Estimates from a network trained on simulations (not simulated directly):

ML-r2SCAN predicts that the a-SiO₂/a-HfO₂ interface with Be–Gd oxide interlayer (cation ratio 50:50) (remark: a learned potential made the glass; this method failed a lab check; the HfO2 is largely crystalline) has a threshold shift of -0.230 V.

ML-r²SCAN+rVV10 with HSE06 band edges predicts that P-3m1 Pr2O2Se(01-11) on Fd-3m Si(111) (remark: 4f levels left out) has a valence offset (film less substrate) of -1.53 eV.

ML-r²SCAN+rVV10 gives 1L MoTe₂/Ag(110) a unrelaxed work of separation of 0.80 J/m².

ML-r2SCAN gives the BaSc₃O₅(1 1 0) surface (Cmcm) a work function of 2.55 eV.

ML-RPBE predicts that the (11-20) surface of Fe3Pd5Sn2 (R-3m) has an adsorption energy of N by RPBE of 0.17 eV.

an ML model of a learned potential gives amorphous Si90Mo10 oxide a density of 2.35 g/cm³.

ML-r²SCAN+rVV10 gives ZrNCl (zirconium nitride chloride) (R-3m) (300 K) an isotopically pure lattice thermal conductivity of 15.1 W/(m K).

ML-r2SCAN predicts that the (210) surface of MgSnGeO5 (Pnma) has an ionization energy of 7.12 eV.